Neural-network predictions (not calculations)

an ML model of a dielectric-dependent hybrid + spin-orbit coupling run on La0.5Y0.5ScO3/KTaO3 interface (substrate: SrTiO3(001)) (remark: this method failed a lab check) finished: conduction band offset (KTaO3 relative to La0.5Y0.5ScO3) = -2.78 eV
an ML model of a dielectric-dependent hybrid + spin-orbit coupling run on β-Al1.5In0.25Ga0.25O3/β-(Al0.375Ga0.625)2O3 interface (substrate: β-Al1.25In0.25Ga0.5O3(−201)) (remark: this method failed a lab check) finished: conduction band offset (β-Al0.75Ga1.25O3 relative to β-Al1.5In0.25Ga0.25O3) = -0.42 eV
an ML model of a dielectric-dependent hybrid + spin-orbit coupling run on KTa0.5Sb0.5O3/SrSnO3 interface (substrate: CaZrO3(001)) (remark: this method failed a lab check) finished: conduction band offset (SrSnO3 relative to KTa0.5Sb0.5O3) = -0.68 eV
an ML model of a dielectric-dependent hybrid + spin-orbit coupling run on Ba0.5Sr0.5HfO3/PbZr0.75Sn0.25O3 interface (substrate: LaScO3(001)) (remark: this method failed a lab check) finished: conduction band offset (PbZr0.75Sn0.25O3 relative to Ba0.5Sr0.5HfO3) = -1.64 eV
an ML model of a dielectric-dependent hybrid + spin-orbit coupling run on KNbO3/Sr0.5Ca0.5ZrO3 interface (substrate: LaAl0.75Y0.25O3(001)) (remark: this method failed a lab check) finished: conduction band offset (Sr0.5Ca0.5ZrO3 relative to KNbO3) = 2.73 eV
an ML model of a dielectric-dependent hybrid + spin-orbit coupling run on YSc0.75In0.25O3/NaSbO3 on SrHfO3(001) (remark: this method failed a lab check) finished: conduction band offset (NaSbO3 relative to YSc0.75In0.25O3) = -4.04 eV
an ML model of a dielectric-dependent hybrid + spin-orbit coupling run on β-(Al0.75In0.25)2O3/β-(In0.125Ga0.875)2O3 interface (substrate: β-Ga2O3(010)) (remark: this method failed a lab check) finished: conduction band offset (β-In0.25Ga1.75O3 relative to β-Al1.5In0.5O3) = -1.05 eV
an ML model of a dielectric-dependent hybrid + spin-orbit coupling run on β-Ga2O3/β-Al0.5In0.5GaO3 on β-Ga2O3(−201) (remark: this method failed a lab check) finished: conduction band offset (β-Al0.5In0.5GaO3 relative to β-Ga2O3) = 0.11 eV